Calculated results with some random noise added

- zinc-blende GaAs, O replacing an As atom beside Ga at an As site: approximate HSE06 +1/0 level, VBM-referenced 0.45 eV
- β-Si3N4, Ge atom occupying a Si site next to Ge in place of one Si atom: approximate HSE06 E_C − ε(0/-2) 1.15 eV
- m-ZrO2, vacancy of Zr next to interstitial H: approximate HSE06 (remark: the host may rearrange around v_Zr–H_i(-5); v_Zr–H_i(-5) may not be converged; at or just beyond a band edge in HSE06) E(-3/-5) − E_VBM 5.42 eV
- bulk 2H-MoS2, W on Mo's site next to interstitial H: approximate HSE06 binding energy (positive if they attract) (between neutral defects) 0.02 eV
- wurtzite GaN, Ga-site Ge with an adjacent Ga vacancy [-2]: approximate HSE06 long-range migration barrier (within the (0 0 1) plane) 2.75 eV
- diamond cubic Si in Fd-3m, Ag on Si's site next to interstitial H: approximate HSE06 binding energy with the Fermi level at the valence band's top 0.62 eV
- 4H-SiC, substitutional P on the Si site and a single C vacancy on neighbouring sites: approximate HSE06 binding energy for P_Si(+1) + v_C(0) → P_Si–v_C(+1) 1.21 eV
- crystalline InGaZnO4, with Ga and Zn ordered in rows, N on O's site next to a vacancy of Zn: approximate HSE06 (remark: the host may rearrange around N_O–v_Zn(+1); N_O–v_Zn can rearrange into a lower defect) transition level above valence band (+1/-2) 2.26 eV